Sr0.5Pb0.5HfO3/BaZr0.25Ti0.75O3 heterostructure, strained to SrTiO3 (001) | an ML model of a dielectric-dependent hybrid + spin-orbit coupling (remark: this method failed a lab check) | hole barrier from the first layer into the second 0.92 eV
Ca2N/MoSi2N4 monolayer junction | ML-r2SCAN+rVV10 with HSE06 band edges (remark: this method failed a lab check) | electron barrier -0.19 eV
Lu4H12SnTlO12Sr (space group P1, #1) | ML-r2SCAN+rVV10 (remark: without LO-TO splitting) | highest zone-center phonon 3775 cm-1
Rb4TlNp3O12 (space group Im-3m, #229) | ML-HSE06 | predicted band gap 2.92 eV
amorphous Ti0.52Zr0.26Hf0.22O2 | ML-r2SCAN+rVV10 (remark: a learned potential made the glass) | formation energy -3.50 eV/atom
CaTiTeO6 (space group P312), N on Te's site | ML-HSE06 (remark: further charges may be stable) | transition level above valence band (0/-1) 2.08 eV
SrTl/amorphous Al2O3 interface | ML-r2SCAN (remark: a learned potential made the glass) | unrelaxed work of separation 1.91 J/m²
MgO (space group Fm-3m), Ni on Mg's site | ML-PBE0 (remark: further charges may be stable) | transition level above valence band (+1/0) 1.56 eV